monoclinic C7H8Se (space group P21) was studied in ML-r²SCAN+rVV10, where its mean electron effective mass equals 3.0 electron masses. The (11-1) surface of CuPt3CrS5 (space group P1) was studied in ML-r²SCAN, where its ionization potential equals 5.47 eV. Within ML-r²SCAN+rVV10, amorphous Ni54Si37Ca9 oxynitride with 10% N (remark: a learned potential made the glass) is found to have a density of 3.77 g/cm³. orthorhombic Ag3Rb2Cs6Sb5 (space group Cmcm) was studied in ML-r²SCAN+rVV10, where its shear modulus equals 7.7 GPa. amorphous LaTiSiOx (La:Ti:Si = 53:29:18) was studied in ML-r²SCAN (remark: a learned potential made the glass), where its estimated gap with tail states equals 3.66 eV. LaMg6ScCo16 (space group R3m) was studied in ML-r²SCAN, where its shear modulus equals 41.3 GPa. Within ML-r²SCAN+rVV10 with HSE06 band edges, the CuAu(101)/HfSiO4(110) contact (remark: this method failed a lab check) is found to have an electron barrier of 2.64 eV. rhombohedral Ta4Ca3O12F2 (space group R-3m) was studied in ML-r²SCAN, where its bulk modulus equals 160 GPa. fluorite-type BaF2(111) with a Pb(111) overlayer was studied in ML-r²SCAN+rVV10 (remark: this method failed a lab check), where its work of separation equals 0.29 J/m². monoclinic Ca3Mn2C5N10 (space group C2/m) was studied in ML-r²SCAN+rVV10, where its mean electron effective mass equals 1.84 electron masses. Within an ML model of a learned potential, amorphous AlSiMgOx (Al:Si:Mg = 40:35:25) is found to have a density of 2.63 g/cm³. orthorhombic perovskite-type YAlO3(001) with a Cd(0001) overlayer was studied in ML-r²SCAN+rVV10 with HSE06 band edges, where its electron barrier equals 3.31 eV.